Estimated by a model fitted to DFT

1. fcc Co (100)/hcp Tl (0001): ML-predicted r2SCAN+rVV10 separation work 2.12 J m-2
2. tetragonal Ti$_2$N (110)/monoclinic TaSb$_2$ (10-1): ML-predicted r2SCAN+rVV10 separation work 2.96 J m-2
3. cubic Ba$_3$SnO (100)/hexagonal NdGa$_2$ (10-11): ML-predicted r2SCAN+rVV10 separation work 1.47 J m-2
4. rhombohedral Ge$_4$As$_2$Te$_7$ (0001)/rhombohedral YI$_3$ (0001): ML-predicted r2SCAN+rVV10 separation work 0.22 J m-2
5. Imma NiFe2O4(100) [spinel (110)] on Fm-3m Cs2PtCl6(110): ML-predicted r2SCAN+rVV10 separation work 0.38 J m-2
6. CrB-type VB (101) covered by CuAu (101): ML-predicted r2SCAN+rVV10 (remark: this method has passed no lab check, and failed one on pairs that react) ideal work of separation (W$_{sep}$) 3.13 J m-2
7. cubic LaS (100)/cubic HfC (100): ML-predicted r2SCAN+rVV10 separation work 1.19 J m-2
8. tetragonal GeO$_2$ (110)/cubic CdSe (110): ML-predicted r2SCAN+rVV10 separation work 0.86 J m-2
9. hexagonal ScB$_2$ (10-11)/cubic Fe$_4$N (110): ML-predicted r2SCAN+rVV10 separation work 3.94 J m-2
10. Pm-3m K3AuO(110) on Fm-3m Cs2TeCl6(110): ML-predicted r2SCAN+rVV10 separation work 0.32 J m-2
11. orthorhombic IrSi (101)/hcp Er (0001): ML-predicted r2SCAN+rVV10 separation work 3.79 J m-2
12. rhombohedral LiPb (11-20)/α-MoGe$_2$ (001): ML-predicted r2SCAN+rVV10 separation work 1.87 J m-2
13. cubic LaPb$_3$ (110)/hexagonal Co (0001): ML-predicted r2SCAN+rVV10 separation work 2.27 J m-2
14. cubic AgBr (100)/trigonal CaZn$_2$P$_2$ (0001): ML-predicted r2SCAN+rVV10 separation work 0.68 J m-2
15. Os(0001) on Nb2C(0001) (anti-CdI2 structure): ML-predicted r2SCAN+rVV10 (remark: this method has passed no lab check, and failed one on pairs that react) ideal work of separation (W$_{sep}$) 6.02 J m-2
16. hexagonal Nb$_4$AlC$_3$ (0001)/chalcopyrite CuAlTe$_2$ (103): ML-predicted r2SCAN+rVV10 (remark: this method failed a lab check: work of separation) separation work 2.49 J m-2
17. cubic VN (100)/tetragonal Ta$_2$Se (001): ML-predicted r2SCAN+rVV10 separation work 0.78 J m-2
18. bcc W (110)/tetragonal AgAlS$_2$ (103): ML-predicted r2SCAN+rVV10 (remark: this method failed a lab check: work of separation) separation work 2.39 J m-2
19. hexagonal NbSi$_2$ (0001)/hexagonal Zr (0001): ML-predicted r2SCAN+rVV10 separation work 4.18 J m-2
20. L10 MnPt (110)/orthorhombic FeB (110): ML-predicted r2SCAN+rVV10 separation work 3.47 J m-2
21. cubic LaCd (100)/rock-salt TbN (100): ML-predicted r2SCAN+rVV10 (remark: this method failed a lab check: work of separation) separation work 1.75 J m-2
22. Cmcm HfTe5(010) on P6/mmm YbSi2(11-20): ML-predicted r2SCAN+rVV10 separation work 0.55 J m-2
23. cubic LaRh$_2$ (100)/cubic Cu$_3$Au (110): ML-predicted r2SCAN+rVV10 separation work 2.99 J m-2
24. Pm-3m TiRe(111) on Cmc21 HfGeTe4(010): ML-predicted r2SCAN+rVV10 (remark: this method failed a lab check: work of separation) separation work 2.24 J m-2
25. P4/nmm BiOF(001) on P-31m CaSb2O6(10-12): ML-predicted r2SCAN+rVV10 separation work 0.75 J m-2
26. P63/mmc Ti2InN(10-10) on I4/mmm In(101): ML-predicted r2SCAN+rVV10 separation work 1.37 J m-2
27. orthorhombic V$_3$B$_4$ (001)/trigonal SrMg$_2$N$_2$ (0001): ML-predicted r2SCAN+rVV10 (remark: this method failed a lab check: work of separation) separation work 2.69 J m-2
28. cubic Ti$_2$C (111)/MAX-phase Ti$_2$GaN (0001): ML-predicted r2SCAN+rVV10 separation work 5.76 J m-2
29. Cr(110) on WSi2(001) (molybdenum disilicide structure): ML-predicted r2SCAN+rVV10 (remark: this method has passed no lab check, and failed one on pairs that react) ideal work of separation (W$_{sep}$) 4.01 J m-2
30. orthorhombic SrSnO$_3$ (010)/monoclinic TaON (100): ML-predicted r2SCAN+rVV10 separation work 1.2 J m-2
31. cubic Ca (111)/monoclinic MgGeO$_3$ (11-1): ML-predicted r2SCAN+rVV10 (remark: this method failed a lab check: work of separation) separation work 2.36 J m-2
32. P63/mmc Ti(10-11) on Fd-3m LuIr2(110): ML-predicted r2SCAN+rVV10 separation work 5.53 J m-2